Machine-learning estimates (not simulated directly):

[ML-DFT (r2SCAN)] Au3Mn (C2/m): plasma frequency = 5.8 eV
[ML-r2SCAN+rVV10] Pd5Ru2Sn (I4/mmm): bulk modulus = 211 GPa
[ML-r2SCAN+rVV10] Mo(111)/single-layer Bi2Se3 junction: unrelaxed work of separation = 4.4 J/m²
[ML-HSE06 + SOC] InxAl1−xAs (x = 0.1875)/InxGa1−xAs (x = 0.25) heterojunction, (001) orientation, at the in-plane lattice constant of In0.3125Al0.6875P (remark: this method failed a lab check): hole barrier from the first layer into the second = -0.5 eV
[ML-r2SCAN+rVV10] rhombohedral CsPd2Ti4Te8 (R-3m, no. 166): shear modulus = 18 GPa
[ML-r2SCAN+rVV10 with HSE06 band edges] Tm(10-10) (P6_3/mmc)/Al2O3(0001) (R-3c) interface (remark: this method failed a lab check; 4f levels left out): electron barrier = 3.2 eV
[ML-r2SCAN+U] LiMnGaF6 (P-31c): mean electron mass = 0.6 electron masses
[ML-hybrid DFT (HSE06)] cubic Bi2Sn2O7 (Fd-3m, no. 227): estimated band gap = 3.9 eV
[ML-r2SCAN+U+rVV10] monoclinic BaCaNi4F12 (Pm, no. 6): bulk modulus = 84 GPa
[ML-r2SCAN+U] tetragonal K3Ni2IO9 (P4bm, no. 100): bulk modulus = 68 GPa
[ML-r2SCAN+rVV10] tetragonal SrCoSi (P4/nmm, no. 129): energy of formation = -0.4 eV per atom
[ML-r2SCAN+rVV10] Ag2Cr3TaS8 (P1), (1-10) surface: surface energy = 0.7 J/m²